Values estimated by a neural network (not simulated directly):

At the ML-r2SCAN+rVV10 level, an isolated Ru solute atom in P (#64) shows an impurity solution energy relative to its pure element of 0.59 eV.

According to ML-r2SCAN meta-GGA, a dilute Ag solute in Ti (P6/mmm) has an impurity solution energy relative to its pure element of 0.46 eV.

According to ML-r2SCAN meta-GGA, a dilute Sn solute in Hf (P63/mmc) has an impurity solution energy relative to its pure element of -0.83 eV.

At the ML-r2SCAN meta-GGA level, an isolated Sc solute atom in Ga (#139) shows an impurity solution energy relative to its pure element of -1.45 eV.

At the ML-r2SCAN meta-GGA level, an isolated Se solute atom in Sn (#141) shows an impurity solution energy relative to its pure element of -0.20 eV.

At the ML-r2SCAN meta-GGA level, an isolated Au solute atom in Ru (#194) shows an impurity solution energy relative to its pure element of 1.45 eV.

At the ML-r2SCAN meta-GGA level, an isolated In solute atom in fcc Cu shows an impurity solution energy relative to its pure element of 0.38 eV.

According to ML-r2SCAN meta-GGA, an isolated W solute atom in Ir (#225) has an impurity solution energy relative to its pure element of -1.21 eV.

According to ML-r2SCAN meta-GGA, a dilute Ta solute in Al (P63/mmc) has an impurity solution energy relative to its pure element of -0.54 eV.

According to ML-r2SCAN meta-GGA, an isolated Te solute atom in Mo (#229) has an impurity solution energy relative to its pure element of 1.59 eV.

According to ML-r2SCAN meta-GGA, an isolated P solute atom in bct In has an impurity solution energy relative to its pure element of 0.86 eV.

At the ML-r2SCAN meta-GGA level, an isolated Sc solute atom in Mn (#194) shows an impurity solution energy relative to its pure element of 0.04 eV.

At the ML-r2SCAN meta-GGA level, an isolated La solute atom in Ge (#225) shows an impurity solution energy relative to its pure element of 0.32 eV.